## tetragonal Ca₂AuGe (space group #123), (001) face
an ML model of the study of adsorption in HSE06 (starting from r²SCAN's structures) results
energy of hydrogen adsorption with the Heyd–Scuseria–Ernzerhof (HSE06) functional: -0.40 eV

## orthorhombic TlScTeSe (space group #20)
ML-r²SCAN+rVV10 results
electron band mass: 0.88 mₑ

## orthorhombic Cr₂SbAs (space group #31), (011) face
ML-RPBE results
RPBE ΔE_ads(*N): -0.14 eV

## monoclinic C₆H₁₀ClNO (space group #15)
ML-r²SCAN+rVV10 results
mh*: 7.5 mₑ

## GaSb/Hg0.5Zn0.5Se0.3125Te0.6875 on InSb(001)
ML-HSE06 with spin–orbit coupling results
remark: this method failed a lab check
valence band discontinuity ΔEv (positive if higher in GaSb): 0.45 eV

## IrF3 (space group R-3c), S on F's site
ML-DD-RSH-CAM results
remark: further charges may be stable
transition level ε(−1/0) measured from the VBM: 3.34 eV

## trigonal Cs₂LiIrCl₆ (space group #164), (011̄3) face
ML-r²SCAN+rVV10 results
specific surface energy: 0.23 J m⁻²

## orthorhombic LaSe₃ (space group #63)
ML-r²SCAN+rVV10 results
heat of formation: -1.52 eV/atom